Predictions of a model fitted to DFT for possibly hypothetical materials (not simulated directly).

ML-DFT-HSE06 run on HgTeS3 (space group R3) finished: ion-clamped dielectric constant = 8.0
ML-DFT-HSE06 run on Rb3PbCl5 (space group Pnma) finished: ion-clamped dielectric constant = 2.80
ML-HSE06, on the structure from r2SCANh run on Sc₆Cr₃Co₄Si₂O₂₆ (space group Pmn2₁) finished: ε∞ (HSE06) = 5.04
ML-DFT-r2SCAN run on Rb₄Mg₂SiSnO₈ (space group I4̄) finished: ion-clamped dielectric constant = 2.76
ML-DFT-HSE06 run on LaTa₂NbN₆ (lanthanum tantalum niobium nitride) (space group P2₁2₁2₁) finished: ion-clamped dielectric constant = 10.0
ML-DFT-HSE06 run on BaSr₂H₃I₃ (space group C2) finished: ion-clamped dielectric constant = 3.92
ML-r2SCAN0 run on CrTiNbO6 (space group P-421m) finished: ion-clamped dielectric constant = 5.30
ML-DFT-r2SCAN run on Ba₇Hf(BO₃)₆ (space group R3̄) finished: ion-clamped dielectric constant = 3.14
ML-DFT-HSE06 run on RbNdAs₄O₁₂ (space group C2/c) finished: ion-clamped dielectric constant = 2.82
ML-DFT-HSE06 run on TiPtO4 (space group P21/c) finished: ion-clamped dielectric constant = 7.22
ML-DFT-HSE06 run on NaCaHCl₂ (space group P4/nmm) finished: ion-clamped dielectric constant = 2.79
ML-PBEsol+U run on HgMnGeO4 (space group Pnma) finished: ion-clamped dielectric constant = 4.83
ML-DFT-r2SCAN run on Mg6Zn2BiAsCO14 (space group P312) finished: ion-clamped dielectric constant = 3.76
ML-PBEsol+U run on C6H2PO2F5 (space group P21) finished: ion-clamped dielectric constant = 2.52
ML-r2SCAN and r2SCAN+rVV10 run on PtSnS₄ (platinum tin sulfide) (space group P2/m) finished: ion-clamped dielectric constant = 9.3
ML-DFT-r2SCAN run on Ba₄SrSn₅O₁₅ (barium strontium tin oxide) (space group P4/mmm) finished: ion-clamped dielectric constant = 4.24
ML-DFT-HSE06 run on AlCr₃P₁₂O₃₆ (space group P2₁) finished: ion-clamped dielectric constant = 2.92
ML-DFT-HSE06 run on Sr₅SnSe₆ (strontium tin selenide) (space group C2/m) finished: ion-clamped dielectric constant = 5.57
ML-DFT-r2SCAN run on ordered Ga₀.₈In₀.₂N (space group P4̄m2) finished: electronic contribution to the dielectric constant from r2SCAN = 6.11
ML-r2SCAN+U and HSE06 run on SnFe₂(P₂O₇)F₂ (space group P1̄) finished: ion-clamped dielectric constant = 3.01
ML-DFT-HSE06 run on Zr2Se3O3 (space group Pm) finished: ion-clamped dielectric constant = 6.68
ML-r2SCAN and HSE06 run on H₂Cu₃Ge₄O₁₂ (space group P1̄) finished: ion-clamped dielectric constant = 3.21
ML-r2SCAN and HSE06 run on KV(SO4)2 (space group C2/m) finished: ion-clamped dielectric constant = 2.58
ML-DFT-r2SCAN run on ZnCa2Si3N6 (space group C2) finished: electronic contribution to the dielectric constant from r2SCAN = 4.64
ML-PBE0 run on Sr₂Cl₃F₁₃ (space group P1̄) finished: ion-clamped dielectric constant = 2.24
ML-r2SCAN and r2SCAN+rVV10 run on simonite TlHgAs₃S₆ finished: ion-clamped dielectric constant = 7.27
ML-DFT-r2SCAN run on Pu₂CdZnS₄ (plutonium cadmium zinc sulfide) (space group I4̄2m) finished: ion-clamped dielectric constant = 8.7
ML-DFT-HSE06 run on CdCr2Te4 (space group Fd-3m) finished: ion-clamped dielectric constant = 11.0
ML-DFT-HSE06 run on RbNdS₂ (rubidium neodymium sulfide) (space group R3̄m) finished: ion-clamped dielectric constant = 4.39
ML-r2SCANh run on Nd₅Tl₂H₉O₁₅ (space group P1) finished: ion-clamped dielectric constant = 3.70
ML-DFT-HSE06 run on CaAl₂O₄ (calcium aluminum oxide) (space group Ama2) finished: ion-clamped dielectric constant = 2.67
ML-DFT-HSE06 run on Cs₃Rb₉Lu₃InF₂₄ (space group R3̄) finished: ion-clamped dielectric constant = 2.00